These calculated values have been blurred a little, so none is exact.

Q: What is the approximate HSE06 hybrid DFT association energy (neutral defects, energy cost of separating the pair) for the V_Cu-V_O associate in copper(I) oxide (Pn-3m) (remark: the host may rearrange around v_Cu(0))? A: 0.11 eV.
Property: association energy (neutral defects, energy cost of separating the pair); system: the N_Ge-Sb_Ge associate in germanium-I; approximate HSE06 hybrid DFT value: 1.18 eV.
For the association energy (neutral defects, energy cost of separating the pair) of Bi on Si's site next to Te on Si's site in diamond cubic Si (Fd-3m), approximate HSE06 hybrid DFT yields about 0.5 eV.
Applied to the Cl_C-F_i associate in 4H-silicon carbide (P6_3mc), approximate HSE06 hybrid DFT gives the association energy (neutral defects, energy cost of separating the pair) as 4.7 eV.
Entry for Cl on Se's site next to a vacancy of Se in zinc-blende ZnSe (F-43m) (remark: the host may rearrange around Cl_Se–v_Se(0)): approximate HSE06 hybrid DFT association energy (neutral defects, energy cost of separating the pair) = about 0.49 eV.
For the La_Hf-N_O associate in monoclinic hafnia (remark: La_Hf–N_O(0) has rearranged away from the named sites; the host may rearrange around La_Hf–N_O(0)), approximate HSE06 hybrid DFT gives the association energy (neutral defects, energy cost of separating the pair) as about 1.5 eV.
The approximate HSE06 hybrid DFT result for the association energy (neutral defects, energy cost of separating the pair) of the Al_Ga-Hf_Ga associate in β-gallium(III) oxide is -0.06 eV.
Based on approximate HSE06 hybrid DFT, the association energy (neutral defects, energy cost of separating the pair) for the C_Al-Ti_Al associate in sapphire (aluminum oxide) (remark: C_Al–Ti_Al(0) has rearranged away from the named sites) is estimated at 1.75 eV.
For the association energy (neutral defects, energy cost of separating the pair) of the B_Si-F_O associate in zircon-type hafnium orthosilicate, approximate HSE06 hybrid DFT yields about 6.8 eV.
The approximate HSE06 hybrid DFT number for the association energy (neutral defects, energy cost of separating the pair) of the Al_Ga-Ga_i associate in wurtzite gallium(III) nitride (remark: the host may rearrange around Al_Ga–Ga_i(+1)) is -0.25 eV.
For B on Si's site next to P on Si's site in 4H-SiC (P63mc), the approximate HSE06 hybrid DFT association energy (neutral defects, energy cost of separating the pair) is about 3.3 eV.
